Machine-learning estimates, not calculations

Formula & Symmetry & Case & Functional & Charge-neutral pair binding energy [eV] \\
\hline
monoclinic HfO2 & P21/c & nearest-neighbor pair of a Cu atom at an interstitial site and a K_Hf substitution & surrogate HSE06 & 6 \\